## ZnF5 [I4/m]
ML-r²SCAN+rVV10 results
direction-averaged coefficient of linear thermal expansion (CLTE) at 300 K: 29.2 ×10⁻⁶ K⁻¹

## TcFe15Zr8O47H [P1], (01-1) slab
ML-r2SCAN meta-GGA results
surface energy per unit area: 0.93 J/m^2

## Mo3SrO6 [P-1]
ML-r2SCAN meta-GGA results
bulk modulus K: 136 GPa

## Pb3Zr [Pm-3m], Pb_Zr–Zr_Pb double antisite, charge: 0
ML-r2SCAN meta-GGA results
site-exchange energy for two neighboring atoms: 1.44 eV

## Sn (101)/ML MoSi2N4
ML-r²SCAN+rVV10 results
W_ad (unrelaxed): 0.29 J/m^2

## CaGeS3 [P21/c]
ML-r²SCAN+rVV10 results
electron effective mass: 1.13 m_e

## RhLiRb2Br6 [P-3m1]
ML-HSE06 hybrid DFT results
predicted electronic band gap: 2.79 eV

## fcc gallium, single titanium impurity atom
ML-r2SCAN meta-GGA results
solution enthalpy referenced to the pure solute element: -1.07 eV

## amorphous La-Si-Sc-O (cation ratio La:Si:Sc = 58:37:5)
ML-HSE06 hybrid DFT results
remark: a learned potential made the glass
predicted energy gap including band tails: 5.53 eV

## HfRu electrode on amorphous Al2O3, with 4.5 interfacial O atoms per nm²
ML-r2SCAN meta-GGA results
remark: a learned potential made the glass; this method failed a lab check
metal gate effective work function: 4.12 eV

## BaGe0.5Sn0.5O3/YScO3 interface, pseudomorphic on Ba0.5Pb0.5TiO3(001)
an ML model of a dielectric-dependent hybrid + SOC results
remark: this method failed a lab check
VBO (BaSn0.5Ge0.5O3 relative to YScO3): -0.34 eV

## TiNbGe2 [P6/mmm]
ML-r2SCAN meta-GGA results
formation energy per atom: -0.48 eV per atom

## Ga2YO4 [P4122]
ML-r²SCAN+U+rVV10 results
predicted electronic band gap: 2.94 eV

## amorphous Nb-Hf-Ta-O (cation ratio Nb:Hf:Ta = 66:24:10)
ML-r²SCAN with HSE06's shift results
remark: a learned potential made the glass; this method failed a lab check
predicted optical band gap (Tauc): 4.26 eV

## Ni (111) bonded to NbO (110) (niobium monoxide structure)
ML-r²SCAN+rVV10 results
remark: this method failed a lab check
work of separation W_sep: 3.35 J/m^2

## amorphous Pb-doped P2O5 (22 cation % Pb)
ML-r²SCAN with HSE06's shift results
remark: a learned potential made the glass; this method failed a lab check
predicted optical band gap (Tauc): 5.69 eV